A fitted model's guesses (not first-principles results):

K<sub>3</sub>Li<sub>3</sub>AsP<sub>11</sub> [Fm-3m]
functional: ML-r²SCAN+rVV10, quasi-harmonic to first order
mean linear thermal expansion at 300 K by r2SCAN: 28 10⁻⁶/K

AlTi<sub>2</sub> [P6/mmm]
functional: ML-r²SCAN, quasi-harmonic to first order
mean linear thermal expansion at 300 K by r2SCAN: 9 10⁻⁶/K

Y9Ge2S9 [Immm]
functional: ML-r2SCAN
mean linear thermal expansion at 300 K: 10 ppm/K

Zr<sub>2</sub>Cu<sub>3</sub>Co [P4<sub>3</sub>32]
functional: ML-r²SCAN, quasi-harmonic to first order
mean linear thermal expansion at 300 K by r2SCAN: 11 10⁻⁶/K

Co<sub>4</sub>NiGe [C2/m]
functional: ML-r²SCAN, quasi-harmonic to first order
mean linear thermal expansion at 300 K by r2SCAN: 12 10⁻⁶/K

PtP<sub>3</sub> [I4/mmm]
functional: ML-r²SCAN, quasi-harmonic to first order
mean linear thermal expansion at 300 K by r2SCAN: 7 10⁻⁶/K

Tb2VBiTeO6 [P-1]
functional: ML-r²SCAN, quasi-harmonic to first order
mean linear thermal expansion at 300 K by r2SCAN: 9 10⁻⁶/K

Sr<sub>2</sub>MgWO<sub>6</sub> [C2/m]
functional: ML-r2SCAN
mean linear thermal expansion at 300 K: 10 ppm/K

ZnGa<sub>2</sub>O<sub>4</sub> [R-3]
functional: ML-r²SCAN, quasi-harmonic to first order
mean linear thermal expansion at 300 K by r2SCAN: 1 10⁻⁶/K

ScV<sub>2</sub>Cr<sub>8</sub>Te<sub>17</sub>Se [P4/mmm]
functional: ML-r²SCAN, quasi-harmonic to first order
mean linear thermal expansion at 300 K by r2SCAN: 12 10⁻⁶/K

Hf5B2CTe2 [R-3m]
functional: ML-r²SCAN, quasi-harmonic to first order
mean linear thermal expansion at 300 K by r2SCAN: 8 10⁻⁶/K

C<sub>7</sub>H<sub>7</sub>IN<sub>2</sub>O<sub>3</sub> [P-1]
functional: ML-r²SCAN, quasi-harmonic to first order
mean linear thermal expansion at 300 K by r2SCAN: 23 10⁻⁶/K

Al4SbAs3 [P-43m]
functional: ML-r²SCAN+rVV10
mean linear thermal expansion at 300 K: 4 ppm/K

Si6GeMo6C [Fd-3m]
functional: ML-r2SCAN
mean linear thermal expansion at 300 K: 8 ppm/K

GdTaS<sub>4</sub> [C2/c]
functional: ML-r²SCAN, quasi-harmonic to first order
mean linear thermal expansion at 300 K by r2SCAN: 13 10⁻⁶/K

SrSi<sub>2</sub>O<sub>5</sub> [Pnma]
functional: ML-r2SCAN
mean linear thermal expansion at 300 K: 9 ppm/K

W2B [I4/mcm]
functional: ML-r²SCAN, quasi-harmonic to first order
mean linear thermal expansion at 300 K by r2SCAN: 5 10⁻⁶/K

FeIr<sub>3</sub>Si<sub>7</sub> [P3m1]
functional: ML-r²SCAN, quasi-harmonic to first order
mean linear thermal expansion at 300 K by r2SCAN: 7 10⁻⁶/K

Au2CdSiSe4 [Imm2]
functional: ML-r²SCAN+rVV10, quasi-harmonic to first order
mean linear thermal expansion at 300 K by r2SCAN: 8 10⁻⁶/K

Ac3Cd3As4 [I-43d]
functional: ML-r²SCAN, quasi-harmonic to first order
mean linear thermal expansion at 300 K by r2SCAN: 16 10⁻⁶/K

K2Na2VMo3O12 [Cc]
functional: ML-r²SCAN, quasi-harmonic to first order
mean linear thermal expansion at 300 K by r2SCAN: 14 10⁻⁶/K

Dy<sub>7</sub>Bi<sub>4</sub> [C222<sub>1</sub>]
functional: ML-r²SCAN, quasi-harmonic to first order
mean linear thermal expansion at 300 K by r2SCAN: 13 10⁻⁶/K

Nb3Ir [Pm-3n]
functional: ML-r²SCAN, quasi-harmonic to first order
mean linear thermal expansion at 300 K by r2SCAN: 6 10⁻⁶/K

ZrPaCd<sub>2</sub>GaSnO<sub>10</sub> [Imm2]
functional: ML-r²SCAN, quasi-harmonic to first order
mean linear thermal expansion at 300 K by r2SCAN: 6 10⁻⁶/K